Calculated results with some random noise added

Task: estimate the approximate HSE06 result for the nearest-neighbour pair of C at a site normally held by O and Y at a site normally held by Al in alpha-Al2O3 (space group R-3c).
Answer: energy gain upon C_O(0) + Y_Al(0) → C_O–Y_Al(0) 0.25 eV

Q: What does approximate HSE06 give for a complex of lutetium at a hafnium site and a sulfur atom occupying an oxygen site in monoclinic HfO2 (space group P21/c) (remark: a level of Lu_Hf–S_O may be missing)?
A: The binding energy in the neutral charge state is 1.3 eV.

Q: What does approximate HSE06 give for the 1NN complex of one As atom in place of a host C atom with one Si atom in place of a host C atom in cubic diamond (C)?
A: The fixed-charge binding energy for As_C(0) + Si_C(0) + e⁻ → As_C–Si_C(-1) is -0.54 eV.

Task: estimate the approximate HSE06 result for Co on interstitial sites in the +2 charge state in CaF2 (fluorite-type, unpaired electrons: 3) (remark: By the program's test, r2SCAN's top is a crossing of two electronic states, and not a smooth saddle).
Answer: rate-limiting migration barrier (in all three dimensions) 2.28 eV

Q: What does approximate hybrid DFT (HSE06) give for the complex formed by a vanadium-on-silicon substitution and the fluorine interstitial in 4H-SiC?
A: The transition level ε(0/−1) measured from the VBM is 0.83 eV.

Task: estimate the approximate HSE06 result for Mo on the In sublattice as a nearest neighbour of the Si_In substitutional defect in bixbyite In2O3.
Answer: transition level above valence band (+3/+2) 2.54 eV

Task: estimate the approximate HSE06 result for interstitial Zn atoms carrying total charge +2 in Sc2O3 (bixbyite).
Answer: migration enthalpy (in all three dimensions) 1.05 eV

Task: estimate the approximate HSE06 result for Ag_i, q = +1 in InGaAs2 (ordered zinc-blende).
Answer: migration barrier (in all three dimensions) 0.61 eV

Q: What does approximate HSE06 give for an empty Ge lattice site paired with the P-on-Ge substitution at nearest-neighbour distance in zinc-blende SiGe (an ordered alloy) (remark: P_Ge–v_Ge(+1) can rearrange into a lower defect; P_Ge–v_Ge can rearrange into a lower defect; v_Ge(0) can rearrange into a lower defect)?
A: The binding energy (positive if they attract) (P_Ge(+1) + v_Ge(0) → P_Ge–v_Ge(+1)) is 0.62 eV.

Task: estimate the approximate HSE06 result for Ge on Zr's site next to Ge on Zr's site in monoclinic ZrO2 (space group P21/c).
Answer: binding energy (positive if they attract) (Ge_Zr(0) + Ge_Zr(0) → Ge_Zr–Ge_Zr(0)) 0.33 eV

Task: estimate the approximate HSE06 result for the La_Sr-Sc_Ti complex in antiferrodistortive SrTiO3 (remark: sensitive to the host's soft mode; the perfect host can distort, which the reference lacks).
Answer: energy gain upon La_Sr(+1) + Sc_Ti(-1) → La_Sr–Sc_Ti(0) -0.08 eV

Q: What does approximate r2SCAN give for mobile interstitial W in the +2 charge state in BN (hexagonal, unpaired electrons: 2)?
A: The activation energy for migration (within the (0 0 1) plane) is 2.49 eV.

Task: estimate the approximate HSE06 result for Sc at a site normally held by Hf adjacent to Y on the Hf sublattice in HfZrO4 (space group Pc) (an ordered alloy).
Answer: equilibrium binding energy at mid-gap -0.17 eV

Q: What does approximate HSE06 give for titanium in place of one magnesium atom beside a scandium atom occupying a magnesium site in rock-salt MgO?
A: The +2/+1 transition level relative to the CBM (downward) is 1.88 eV.

Q: What does approximate HSE06 give for a V_Si vacancy in diamond cubic Si (remark: the host may rearrange around v_Si(-2))?
A: The -1/-2 charge-state transition energy above the VBM is 1.32 eV.

Q: What does approximate HSE06 give for Co in interstitial configuration [+3] in rhombohedral LiTaO3 (remark: At the highest saddle the closed shell isn't the lowest electronic state; If the spin changes on the way, to 2 unpaired electrons, the barrier in r2SCAN could be as low as 1.93 eV; If the spin changes on the way, to 2 unpaired electrons, the barrier in HSE06 could be as low as 1.76 eV; If the spin changes on the way, to 4 unpaired electrons, the barrier in r2SCAN in the smaller cell could be as low as 2.35 eV)?
A: The activation energy for migration (in all three dimensions) is 2.85 eV.